According to ML-r2SCAN, TiIn2Al6 [I4/mmm] has a room-temperature resistivity of 18.0 μΩ·cm.
According to an ML model of a learned potential, a-Si0.53Sr0.39Ti0.08OxNy (N/(N+O) = 0.14) has a mass density (ρ) of 3.44 g cm⁻³.
According to ML-DD-RSH-CAM, O-site As (AsO) in Ba4Ta2O9 [P63/m] (remark: further charges may be stable) has a donor level (+1/0) above E_v of 3.88 eV.
At the ML-r2SCAN+rVV10 level, GaLaSe3 [Ima2] shows an estimated E_gap of 1.25 eV.
At the ML-r2SCAN level, amorphous Si59La41 oxide (remark: a learned potential made the glass) shows an estimated energy gap including band tails of 4.56 eV.
At the ML-PBEsol level, ZnHfN2 [R-3m] shows an estimated E_gap of 1.67 eV.
At the ML-r2SCAN level, Mg and Au on each other's sites in Mg7Al6AgAu8 [C2/m] (charge: 0) shows a formation energy of a pair of neighbouring anti-site defects of 1.02 eV.
According to ML-r2SCAN, the interchange of one Mo atom and one Nb atom in Nb12MoO33 [P21] (charge: 0) has a formation energy of a pair of neighbouring anti-site defects of 0.27 eV.
At the ML-r2SCAN level, amorphous Ni56Ti31B13 (remark: a learned potential made the glass) shows a mass density (ρ) of 7.02 g cm⁻³.
According to ML-r2SCAN+rVV10, a-B0.47Si0.28Al0.25OxNy (N/(N+O) = 0.5) (remark: a learned potential made the glass) has a mass density (ρ) of 2.49 g cm⁻³.
According to ML-HSE06 + SOC, the Ga0.3125In0.6875As/Al0.4375In0.5625P heterojunction, (001) orientation, at the in-plane lattice constant of InP (remark: this method failed a lab check) has a VBO (first layer relative to the second layer) of 0.57 eV.
According to ML-r2SCAN, Na3Ta3Ti6Tl4 [P4/mmm] has a plasma energy ħω_p of 2.64 eV.
At the ML-r2SCAN+rVV10 level, Ca4GdFeSb4 [Pnma] (at 300 K) shows an isotopically pure lattice thermal conductivity of 1.90 W/mK.
At the ML-r2SCAN level, EuPtTiTe5 [P21/m] shows a bulk modulus K of 30.8 GPa.
At the ML-r2SCAN with hybrid band edges level, a 4H-SiC channel with a Sc0.9Ti0.1O0.94N0.4 dielectric (remark: a learned potential made the glass; this method failed a lab check) shows a conduction band offset (insulator relative to the semiconductor) of -0.13 eV.
According to ML-r2SCAN+rVV10 with HSE06 band edges, boron nitride (0001) (P63/mmc) deposited on indium arsenide (110) (F-43m), lattice match 3 has a VBO (film relative to the substrate) of -1.71 eV.
At the ML-r2SCAN level, Mg5Ga2 on H-terminated diamond(111) shows an interfacial energy per unit area (γ_int) of -0.24 J m-2.
According to ML-PBEsol+U, orthorhombic perovskite CaCrO3 (remark: without LO-TO splitting) has a highest optical phonon frequency at Γ of 746 cm⁻¹.
At the ML-r2SCAN+rVV10 level, the cerium(001)–B-terminated zirconium diboride (0001) interface (remark: this method failed a lab check) shows a work of separation W_sep of 5.32 J m-2.
According to ML-r2SCAN+rVV10, a (021) slab of CsDyCdSe3 [Cmcm] (from the bulk band edges) (remark: 4f levels left out) has a VBM depth below vacuum of 4.91 eV.
According to ML-r2SCAN, KVOF4 [Pm] (remark: without LO-TO splitting) has a highest optical phonon frequency at Γ of 1052 cm⁻¹.
According to ML-r2SCAN, Mg5NiZn4 [P4/mmm] has a bulk modulus K of 63 GPa.
According to ML-r2SCAN+rVV10 with HSE06 band edges, the copper(111)–cadmium fluoride (110) interface has an electron barrier height of 0.92 eV.
At the ML-r2SCAN+rVV10 level, a (10-10) slab of Cs4AsO3 [R-3m] shows a γ_surf of 0.17 J m-2.